| Crystal | Space group | Case | Functional | Remark | Result |
|---|---|---|---|---|---|
| Mg2BeZnSe4 | I-42m, tetragonal | point defect V_Be | ML-DFT-HSE06 | further charges may be stable | (0/-) CTL below the CBM 2.3 eV |
| Sr6Pd2Pt | Pnnm, orthorhombic | - | ML-DFT-r2SCAN | - | maximum Drude plasma frequency 2.0 eV |
| rhombohedral NiS(11-20) contact on anti-Ruddlesden–Popper Ca4Bi2O(001) | - | - | ML-r²SCAN+rVV10 with HSE06 band edges | this method failed a lab check | p-type SBH -0.3 eV |
| Nb3NiTe2O12 | Cm, monoclinic | - | ML-r²SCAN+U | - | degree of spin polarization of the current 10 % |
| ErMgSn | I4/mmm, tetragonal | - | ML-DFT-r2SCAN | - | colour parameter L* 73 |
| Ba2MgRh4In3 | P-4m2, tetragonal | - | ML-DFT-r2SCAN | - | free-carrier plasma energy without interband screening 3.2 eV |
| Zr4Os2C | Fd-3m, cubic | - | ML-DFT-r2SCAN | - | B/G 2.2 |
| Ca8Sm16GaSn8N7 | Cmmm | - | ML-r²SCAN+rVV10 | - | free-carrier plasma energy without interband screening 1.8 eV |
| PdBe2 | P-62m, hexagonal | - | ML-DFT-r2SCAN | - | absorptive part of the interband relative permittivity at 1 eV 29 |
| WNi4Ir | F-43m, cubic | - | ML-DFT-r2SCAN | - | Fermi velocity v_F (rms) 2.7 ×10⁵ m/s |
| Ti2Ag3Au | P4mm, tetragonal | - | ML-DFT-r2SCAN | - | absorptive part of the interband relative permittivity at 5 eV 9 |
| In3Ga18BiAu8 | P-6m2, hexagonal | - | ML-DFT-r2SCAN | - | luminous transmittance of a 10 nm thick film 13 % |
| CsHf3Si2O(PO4)6 | P2, monoclinic | - | ML-r²SCAN+U | - | net magnetic moment μ 0.02 Bohr magnetons per atom |
| Cu2ZnHfS4 | I-42m, tetragonal | - | ML-DFT-r2SCAN | - | vibrational Helmholtz energy A_vib at 50 K 35 meV per atom |
| tetragonal ZrSiS(001)/cubic ZrRh3(110), lattice match 2 | - | - | ML-r²SCAN+rVV10 | - | contact potential difference Φ(ZrSiS) − Φ(ZrRh3) 0.4 eV |
| Ba2Au3InSn4 | P-4m2, tetragonal | - | ML-DFT-r2SCAN | - | universal anisotropy factor A_U 0.22 |